BaBi8O (space group R-3m) | ML-r2SCAN | color coordinate L* 82.6